Provenance: each value below was estimated by a machine-learned model emulating the named method, and none was calculated or measured. Some random noise has been added.

We report the estimated r²SCAN bulk-to-interface segregation energy for the tantalum interstitial at the interface of TiGe₂ (C54) on Ge(111) (remark: an idealized interface) as -3.2 eV.
The table lists the estimated r2SCAN+rVV10 impurity-modified work of separation for Cr(110) in contact with Ta₂C(0001) (anti-CdI2 type) across an interface containing 6.5e14 chlorine atoms per square centimetre (remark: this method has passed no lab check, and failed one on pairs that react) as about 0.6 J m-2.
Note that the estimated r²SCAN dopant segregation energy (best interface site relative to the semiconductor interior, negative if the interface is preferred) for an interface between Lu₃Si₅ and Ge(110) containing an interstitial molybdenum atom (remark: an idealized interface) is -2.51 eV.
Estimated r²SCAN | an extra tantalum atom between lattice sites located at the Si(001)/Rh₂Ge (Co2Si type) boundary (remark: an idealized interface) | segregation energy | -3.0 eV
In the estimated HSE06 description of Bi on Si's site next to Cu on Ge's site in zinc-blende SiGe (F-43m, an ordered alloy), the binding energy (neutral defects, energy released on pairing) is 1.8 eV.
Our estimated r²SCAN estimate of the segregation energy (energy change on moving the dopant from inside the semiconductor to its most stable interface site) for an interface between Mo and SiGe(001) containing an extra palladium atom between lattice sites (remark: an idealized interface) is about -1.8 eV.
If you need the work of adhesion (energy per area to part the interface into relaxed surfaces, leaving the impurity where the energy is lower) for the Ag(111)/IrO₂(110) (rutile type) boundary decorated with fluorine at a dose of 6.4e14 cm^-2 (remark: not checked against measurements), estimated r²SCAN gives about 1.5 J m-2.
Modelling Si-I containing an extra vanadium atom between lattice sites attached to a vacancy with four C on neighbouring lattice sites (remark: all defects neutral) with estimated HSE06, one finds that the interstitial-to-cluster binding energy is 2.9 eV.
The estimated r²SCAN prediction for the relaxed separation work (lower of the values for leaving the impurity on the film or on the substrate) of Bi(0001) on AlN(101̄0) (wurtzite type) with carbon at an areal density of 8.3 nm^-2 trapped beneath the film (remark: not checked against measurements) is 0.7 J m-2.
[estimated r²SCAN] The separation energy per unit area (after relaxation, impurity kept on the side that minimizes the energy) for LiYF₄(101) (scheelite type) covered first with 0.83 ML of boron and then with Ta(110) (remark: not checked against measurements) is 0.8 J m-2.
With the estimated HSE06 functional, the binding energy (positive if they attract) (between neutral defects) for Se_O-Sb_O in cubic Sc2O3 (Ia-3) works out to 0.07 eV.
In the estimated HSE06 description of a defect pair of an interstitial N atom and an interstitial Na atom in zinc blende SiGe (ordered alloy), the binding energy (positive if they attract) (between neutral defects) is about 1.7 eV.
